Estimated by a model fitted to DFT

beta-Ga2O3 (C2/m), one Ca atom in place of a host Ga atom and a single Si atom replacing Ga on neighbouring sites by ML-HSE06 → binding energy of the 0 complex 0.56 eV
α-Al2O3, F_O-Fe_Al pair by ML-HSE06 → binding energy (positive if they attract) (Fermi level at the valence band's top) -0.89 eV
monoclinic HfO2, In on Hf's site next to Nb on Hf's site by surrogate HSE06 → Fermi-level-dependent binding energy at mid-gap 0.34 eV
SiC, Bi_Si-V_Si pair in the 0 charge state, 4H by ML-predicted r2SCAN → hopping barrier for long-range diffusion 5.29 eV
wurtzite AlN (P63mc), Ta substituting for Al paired with one Hf atom in place of a host Al atom at nearest-neighbour distance by ML-estimated HSE06 → Fermi-level-dependent binding energy at mid-gap -1 eV
wurtzite BeO, nearest-neighbor pair of an extra, interstitial Cr atom and Ni in place of one Be atom by estimated HSE06 → pair binding energy at total charge +1 0.89 eV
crystalline InGaZnO4, with Ga and Zn ordered in rows, aluminum in place of one gallium atom paired with an Y_Ga substitution by surrogate HSE06 (remark: shallow levels aren't counted) → energy of the +1/0 transition above the valence band top 0.11 eV
rhombohedral LaAlO3, complex of Ag substituting for Al and substitutional Si on the Al sublattice by ML-estimated HSE06 → stabilization energy of the pair in Ag_Al(-2) + Si_Al(+1) → Ag_Al–Si_Al(-1) 0.48 eV
rutile (TiO2), Zr_Ti substitutional defect as a nearest neighbour of a vacant O site by ML-predicted HSE06 (remark: shallow levels aren't counted) → ε(+1/0) − E_V 3.19 eV
rutile GeO2, single N interstitial paired with C on the O sublattice at nearest-neighbour distance by estimated HSE06 → binding energy (positive if they attract) (C_O(0) + N_i(0) → C_O–N_i(0)) 2.13 eV
C (Fd-3m), interstitial Si atoms [+2], diamond-cubic by ML-r2SCAN → migration barrier 2.56 eV
hafnon, HfSiO4, nearest-neighbor pair of La substituting for Hf and substitutional In on the Si sublattice by ML-estimated HSE06 → binding energy of the +1 complex 0.23 eV
wurtzite GaN, Sr_Ga substitutional defect and Ag at a site normally held by Ga side by side by estimated HSE06 → charge-neutral pair binding energy 0.61 eV
Ge (Fd-3m), Si_Ge with a neighbouring V_Ge, q = +2, diamond-cubic by ML-r2SCAN → migration barrier 1.29 eV
zinc-blende CdTe (F-43m), C_Te-Co_i complex by ML-predicted HSE06 (remark: shallow levels aren't counted) → ε(+2/0) − E_V 0.03 eV
β-Si3N4, Fe interstitial beside a Ga_Si substitution by ML-predicted HSE06 → stabilization energy of the pair in Ga_Si(-1) + Fe_i(-2) → Ga_Si–Fe_i(-3) -0.69 eV
ZrO2, -2 state of Si substituting O and migrating via a O vacancy, monoclinic by ML-predicted r2SCAN → migration barrier 3.03 eV
Sc2O3 (Ia-3), Ta migration by the interstitial mechanism, bixbyite, charge +5 by ML-r2SCAN → energy barrier for diffusion (excluding formation) 2.33 eV
alpha-quartz SiO2 (P3221), complex of Be at a site normally held by Si and the Cu interstitial at nearest-neighbour separation by ML-estimated HSE06 (remark: shallow levels aren't counted) → (0/-1) level measured from the valence band maximum 2.74 eV
Ta, Ta-site Mg with an adjacent Ta vacancy, bcc by ML-predicted r2SCAN → migration barrier 0.79 eV
Si2N2O (Cmc21), first-neighbour pair formed by the S-on-O substitution and a single O atom replacing N by surrogate HSE06 (remark: shallow levels aren't counted) → location of ε(-1/-3) above the valence band edge 6.16 eV
c-BN, Fe interstitial paired with one Sn atom in place of a host B atom at nearest-neighbour distance by ML-estimated HSE06 (remark: shallow levels aren't counted) → (+3/+2) level measured from the valence band maximum 0.71 eV
cuprite (Cu2O), Be on Cu's site next to Si on O's site by ML-estimated HSE06 (remark: shallow levels aren't counted) → transition level above valence band (0/-1) 1.99 eV
zincblende SiGe, complex of P at the Ge position and a vanadium interstitial defect, chemically ordered alloy by ML-HSE06 → binding energy (> 0 is attractive) for Fermi level at the valence band maximum -0.49 eV